Estimated by a model fitted to DFT

trigonal Ta<sub>2</sub>C (01-11)/matlockite-type PbBrF (001) interface
functional: estimated r²SCAN+rVV10
remark: this method failed a lab check: work of separation
W<sub>sep</sub>: 0.97 J m-2

cubic RbAu (100)/pyrite-type RuSe<sub>2</sub> (100) interface
functional: estimated r²SCAN+rVV10
W<sub>sep</sub>: 0.93 J m-2

C15 HfMo<sub>2</sub> (100)/cubic LuMg (100) interface
functional: estimated r²SCAN+rVV10
W<sub>sep</sub>: 4.25 J m-2

P63/mmc Mg(0001) on P-3m1 MgBe2N2(10-11)
functional: estimated r²SCAN+rVV10
remark: this method failed a lab check: work of separation
W<sub>sep</sub>: 0.39 J m-2

hexagonal BaAg<sub>5</sub> (10-10)/cubic VN (100) interface
functional: estimated r²SCAN+rVV10
W<sub>sep</sub>: 1.2 J m-2

cubic SrHg (100)/tetragonal Mo<sub>2</sub>B (001) interface
functional: estimated r²SCAN+rVV10
W<sub>sep</sub>: 2.59 J m-2

cubic CsPbF<sub>3</sub> (100)/rhombohedral IrF<sub>3</sub> (10-14) interface
functional: estimated r²SCAN+rVV10
W<sub>sep</sub>: 1.3 J m-2

fcc Ni (100)/rock-salt KF (100) interface
functional: estimated r²SCAN+rVV10
remark: this method failed a lab check: work of separation
W<sub>sep</sub>: 0.37 J m-2

cubic YZn (100)/rhombohedral Ti<sub>2</sub>O<sub>3</sub> (0001) interface
functional: estimated r²SCAN+rVV10
W<sub>sep</sub>: 2.41 J m-2

cubic CoSi (111)/cubic YB<sub>12</sub> (111) interface
functional: estimated r²SCAN+rVV10
W<sub>sep</sub>: 4.46 J m-2

tetragonal HfO<sub>2</sub> (001)/trigonal Pr<sub>2</sub>O<sub>2</sub>Se (0001) interface
functional: estimated r²SCAN+rVV10
W<sub>sep</sub>: 1.52 J m-2

orthorhombic PtSi (101)/rhombohedral Bi (01-12) interface
functional: estimated r²SCAN+rVV10
W<sub>sep</sub>: 1.4 J m-2

cubic ScPd<sub>3</sub> (110)/anti-ThCr2Si2-type Gd<sub>2</sub>BiO<sub>2</sub> (101) interface
functional: estimated r²SCAN+rVV10
W<sub>sep</sub>: 1.88 J m-2

cubic ScF<sub>3</sub> (110)/β-ZrMo<sub>2</sub>O<sub>8</sub> (001) interface
functional: estimated r²SCAN+rVV10
W<sub>sep</sub>: 0.93 J m-2

WC-type ZrTe (11-20)/fcc Pt (100) interface
functional: estimated r²SCAN+rVV10
W<sub>sep</sub>: 3.58 J m-2

I4/mcm Zr2Ni(211) on P-3m1 MgI2(0001)
functional: estimated r²SCAN+rVV10
remark: this method failed a lab check: work of separation
W<sub>sep</sub>: 0.43 J m-2